Machine-learning estimates for real and hypothetical materials.

crystal, symmetry, system, theory, remark, result
"P4/mmm CoPt(101) on Fm-3m SrO(100), fit 2", -, -, ML-r2SCAN+rVV10 with HSE06 band edges, this method failed a lab check, Schottky barrier height for electrons 2.36 eV
RbP3O8, P-3, (0001) surface, ML-r²SCAN, -, surface energy σ 0.30 J m⁻²
interface of GaAs with Al0.0625Ga0.9375As0.75Sb0.25 (substrate: InP(001)), -, -, ML-HSE06 + SOC, this method failed a lab check, VBO (first layer relative to the second layer) -0.10 eV
Cu3Au(111)/BaSO4(001) (baryte structure), -, -, ML-r2SCAN+rVV10 with HSE06 band edges, -, Schottky barrier height for electrons 4.31 eV
ZrCl4, I41/amd, La on Zr's site, ML-r2SCAN+rVV10 with HSE06 band edges, further charges may be stable, (0/-) level relative to the valence band maximum 1.22 eV
cubic Ca3BiN(110)/cubic SrZrO3(100) interface, -, -, ML-r2SCAN+rVV10 with HSE06 band edges, -, VBO (film relative to the substrate) 3.96 eV
Zr2Te2SeS, C2, temperature: 300, ML-r2SCAN+rVV10, -, r2SCAN-BTE orientationally averaged lattice thermal conductivity at 300 K in the isotopically pure limit 5.1 W m⁻¹ K⁻¹
Zr3Al2SiRh5, Pm, -, ML-r2SCAN+rVV10, -, bulk elastic modulus 187 GPa
Cr7ZnS16, #148, -, ML-HSE, -, predicted E_gap 0.00 eV
Cs2TcO3F3, #14, -, ML-r2SCAN+rVV10, -, hole effective mass mh* 26.2 m_0
Sr2VH6, #225, -, ML-r²SCAN, -, hole effective mass mh* 18.5 m_0
Ba17VTi6O36, #1, -, ML-r2SCAN+rVV10, -, formation energy -3.05 eV per atom